In0.3125Ga0.6875N/Mg0.0625Cd0.25Zn0.6875O on In0.125Ga0.875N(0001) by ML-HSE06 with spin–orbit coupling (remark: this method failed a lab check) -> valence band discontinuity ΔE$_v$ (positive if higher in In$_{0.3125}$Ga$_{0.6875}$N) 0.18 eV
In$_{0.1875}$Ga$_{0.8125}$As$_{0.625}$Sb$_{0.375}$/Sn$_{0.03125}$Si$_{0.96875}$, strained to Si$_{0.5}$Ge$_{0.5}$ (001) by ML-HSE06 with spin–orbit coupling (remark: this method failed a lab check) -> valence band discontinuity ΔE$_v$ (positive if higher in In$_{0.1875}$Ga$_{0.8125}$As$_{0.625}$Sb$_{0.375}$) 0.81 eV
GaSb$_{0.625}$As$_{0.375}$/In$_{0.0625}$Al$_{0.3125}$Ga$_{0.625}$As$_{0.125}$Sb$_{0.875}$, strained to InP (001) by ML-HSE06 with spin–orbit coupling (remark: this method failed a lab check) -> valence band discontinuity ΔE$_v$ (positive if higher in GaAs$_{0.375}$Sb$_{0.625}$) -0.13 eV
Ga$_{0.8125}$Al$_{0.1875}$As/Ga$_{0.5625}$In$_{0.4375}$P, strained to In$_{0.375}$Al$_{0.625}$As (001) by ML-HSE06 with spin–orbit coupling (remark: this method failed a lab check) -> valence band discontinuity ΔE$_v$ (positive if higher in Al$_{0.1875}$Ga$_{0.8125}$As) 0.30 eV
Si$_{0.375}$Ge$_{0.53125}$Sn$_{0.09375}$/Ge$_{0.25}$Si$_{0.75}$, strained to Si$_{0.75}$Ge$_{0.25}$ (001) by ML-HSE06 with spin–orbit coupling (remark: this method failed a lab check) -> valence band discontinuity ΔE$_v$ (positive if higher in Si$_{0.375}$Ge$_{0.53125}$Sn$_{0.09375}$) 0.62 eV
In$_{0.0625}$Ga$_{0.9375}$As$_{0.125}$P$_{0.875}$/Al$_{0.875}$Ga$_{0.125}$As$_{0.9375}$P$_{0.0625}$, strained to In$_{0.375}$Al$_{0.625}$As (001) by ML-HSE06 with spin–orbit coupling (remark: this method failed a lab check) -> valence band discontinuity ΔE$_v$ (positive if higher in In$_{0.0625}$Ga$_{0.9375}$As$_{0.125}$P$_{0.875}$) 0.31 eV
Ga$_{0.6875}$In$_{0.3125}$Sb/In$_{0.4375}$Al$_{0.4375}$Ga$_{0.125}$Sb, strained to GaSb (001) by ML-HSE06 with spin–orbit coupling (remark: this method failed a lab check) -> valence band discontinuity ΔE$_v$ (positive if higher in In$_{0.3125}$Ga$_{0.6875}$Sb) 0.16 eV
Ge$_{0.1875}$Si$_{0.8125}$/Ge$_{0.09375}$Si$_{0.90625}$, strained to Si (001) by ML-HSE06 with spin–orbit coupling (remark: this method failed a lab check) -> valence band discontinuity ΔE$_v$ (positive if higher in Si$_{0.8125}$Ge$_{0.1875}$) 0.10 eV
Ga$_{0.5}$In$_{0.5}$P/Ga$_{0.75}$In$_{0.25}$As, strained to CdS$_{0.75}$Te$_{0.25}$ (110) by ML-HSE06 with spin–orbit coupling (remark: this method failed a lab check) -> valence band discontinuity ΔE$_v$ (positive if higher in In$_{0.5}$Ga$_{0.5}$P) -0.36 eV
InAs/In$_{0.125}$Al$_{0.875}$As$_{0.1875}$Sb$_{0.8125}$, strained to InAs (110) by ML-HSE06 with spin–orbit coupling (remark: this method failed a lab check) -> valence band discontinuity ΔE$_v$ (positive if higher in InAs) -0.21 eV
Zn$_{0.1875}$Mg$_{0.8125}$Se$_{0.375}$Te$_{0.625}$/AlSb, strained to GaSb (001) by ML-HSE06 with spin–orbit coupling (remark: this method failed a lab check) -> valence band discontinuity ΔE$_v$ (positive if higher in Zn$_{0.1875}$Mg$_{0.8125}$Se$_{0.375}$Te$_{0.625}$) -1.25 eV
Hg$_{0.5625}$Zn$_{0.4375}$S$_{0.5}$Se$_{0.5}$/In$_{0.125}$Ga$_{0.875}$As$_{0.25}$P$_{0.75}$, strained to InP (001) by ML-HSE06 with spin–orbit coupling (remark: this method failed a lab check) -> valence band discontinuity ΔE$_v$ (positive if higher in Hg$_{0.5625}$Zn$_{0.4375}$S$_{0.5}$Se$_{0.5}$) -0.52 eV
Ga$_{0.5}$In$_{0.5}$Sb/In$_{0.375}$Al$_{0.625}$As$_{0.125}$Sb$_{0.875}$, strained to GaSb (001) by ML-HSE06 with spin–orbit coupling (remark: this method failed a lab check) -> valence band discontinuity ΔE$_v$ (positive if higher in In$_{0.5}$Ga$_{0.5}$Sb) 0.39 eV
AlSb$_{0.1875}$As$_{0.8125}$/AlP, strained to AlAs$_{0.36}$P$_{0.64}$ (001) by ML-HSE06 with spin–orbit coupling (remark: this method failed a lab check) -> valence band discontinuity ΔE$_v$ (positive if higher in AlAs$_{0.8125}$Sb$_{0.1875}$) 1.01 eV
In0.25Ga0.75Sb/Al0.1875Ga0.8125As0.5P0.5 on GaAs(001) by ML-HSE06 with spin–orbit coupling (remark: this method failed a lab check) -> valence band discontinuity ΔE$_v$ (positive if higher in In$_{0.25}$Ga$_{0.75}$Sb) 1.48 eV
Al$_{0.75}$In$_{0.25}$Sb/In$_{0.5625}$Ga$_{0.4375}$As$_{0.6875}$Sb$_{0.3125}$, strained to In$_{0.875}$Al$_{0.125}$As (001) by ML-HSE06 with spin–orbit coupling (remark: this method failed a lab check) -> valence band discontinuity ΔE$_v$ (positive if higher in In$_{0.25}$Al$_{0.75}$Sb) 0.17 eV